{"compound": "Zn11SnTe8Se4 (10-1)", "space_group": "P1", "system": "from the bulk band edges", "method": "ML-r²SCAN+rVV10", "ionization energy [eV]": 5.00}